Machine-learning estimates, not calculations

Compound & Functional & Remark & Work of separation W$_{sep}$ [J/m^2] \\
\hline
P$\bar{4}$3n Ag$_{3}$PO$_{4}$ (110) on top of P2/c ScTaO$_{4}$ (010) & estimated r2SCAN+rVV10 & - & 0.96 \\
Fm-3m AcH2(111) on Pnma TiB(001) & estimated r2SCAN+rVV10 & - & 1.91 \\
P4$_{2}$/mnm RuO$_{2}$ (100) on top of Pmmn TaNi$_{3}$ (010) & estimated r2SCAN+rVV10 & - & 4.08 \\
P6$_{3}$/mmc V$_{2}$GaC (0001) on top of I4$_{1}$/amd Sn (110) & estimated r2SCAN+rVV10 & - & 3.13 \\
Cmcm Zr$_{3}$AlN (021) on top of Fm$\bar{3}$m ZrO$_{2}$ (110) & estimated r2SCAN+rVV10 & this method failed a lab check: work of separation & 2.73 \\
P6$_{3}$mc CuI (10$\bar{1}$0) on top of I4$_{1}$/a ZrGeO$_{4}$ (112) & estimated r2SCAN+rVV10 & - & 0.38 \\
Ccce AuSn$_{4}$ (010) on top of Fm$\bar{3}$m SnTe (110) & estimated r2SCAN+rVV10 & this method failed a lab check: work of separation & 0.55 \\
Pb (001)–Nb-terminated aluminium diboride-type NbB$_{2}$ (0001) interface & estimated r2SCAN+rVV10 & this method has passed no lab check, and failed one on pairs that react & 2.63 \\
Re(0001) on TiSi(110) (FeB structure) & estimated r2SCAN+rVV10 & this method has passed no lab check, and failed one on pairs that react & 3.81 \\
Pm$\bar{3}$n V$_{3}$Sb (100) on top of P$\bar{6}$2m Yb$_{3}$Si$_{5}$ (10$\bar{1}$1) & estimated r2SCAN+rVV10 & - & 2.85 \\
Pmmn Cu3Al(001) on R-3m CuCrO2(11-20) & estimated r2SCAN+rVV10 & this method failed a lab check: work of separation & 1.87 \\
P-3m1 ZrTe2(0001) on Pm-3m ScAl3(111) & estimated r2SCAN+rVV10 & - & 0.79 \\
Cmcm YGe$_{3}$ (010) on top of Pm$\bar{3}$m YMg (100) & estimated r2SCAN+rVV10 & - & 3.83 \\
P6$_{3}$/mmc Os (0001) on top of P4$_{2}$/mnm TaO$_{2}$ (100) & estimated r2SCAN+rVV10 & - & 2.35 \\
P6$_{3}$/mmc Cr$_{2}$AlC (0001) on top of I4/mcm Ta$_{2}$Ni (110) & estimated r2SCAN+rVV10 & - & 5.73 \\
Pnnm FeSe2(101) on Pm-3m KMnF3(100) & estimated r2SCAN+rVV10 & - & 0.63 \\